Machine-learning estimates, not calculations

At the ML-predicted r2SCAN+rVV10 level, Cu(110) [Fm-3m]/Ba2BiSbO6(11-20) [R-3] (remark: this method failed a lab check: work of separation) shows a work of separation (WoS) of 1.39 J/m2.
At the ML-predicted r2SCAN+rVV10 level, ZnGa2Te4(100) [I-4]/UO3(110) [Pm-3m] shows a work of separation (WoS) of 0.55 J/m2.
At the ML-predicted r2SCAN+rVV10 level, Pd(110) [Fm-3m]/TlBr(110) [Pm-3m] (remark: this method failed a lab check: work of separation) shows a work of separation (WoS) of 1.54 J/m2.
According to ML-predicted r2SCAN+rVV10, YZn(111) [Pm-3m]/Cr2O3(0001) [R-3c] (remark: this method failed a lab check: work of separation) has a work of separation (WoS) of 4.16 J/m2.
At the ML-predicted r2SCAN+rVV10 level, a Ni(111)/NiGe(111) stack (remark: this method has passed no lab check, and failed one on pairs that react) shows an interfacial cleavage energy of 3.48 J/m2.
At the ML-predicted r2SCAN+rVV10 level, Ti(10-10) [P6_3/mmc]/YPtSb(100) [F-43m] (remark: this method failed a lab check: work of separation) shows a work of separation (WoS) of 3.23 J/m2.
According to ML-predicted r2SCAN+rVV10, Zr2Ni(110) [I4/mcm]/RbLuS2(0001) [R-3m] (remark: this method failed a lab check: work of separation) has a work of separation (WoS) of 0.34 J/m2.
At the ML-predicted r2SCAN+rVV10 level, ZrTe(10-11) [P-6m2]/TiTe2(0001) [P-3m1] shows a work of separation (WoS) of 1.33 J/m2.
According to ML-predicted r2SCAN+rVV10, Sr3SnO(100) [Pm-3m]/VTc(111) [Pm-3m] has a work of separation (WoS) of 2.36 J/m2.
According to ML-predicted r2SCAN+rVV10, Fm-3m Ir(111) on P63/mcm Ti5Si3(0001) has a work of separation (WoS) of 5.76 J/m2.
At the ML-predicted r2SCAN+rVV10 level, V3B4(110) [Immm]/La2O2Te(103) [I4/mmm] (remark: this method failed a lab check: work of separation) shows a work of separation (WoS) of 1.36 J/m2.
At the ML-predicted r2SCAN+rVV10 level, NbN(100) [Fm-3m]/LaCuO3(11-20) [R-3c] shows a work of separation (WoS) of 4.44 J/m2.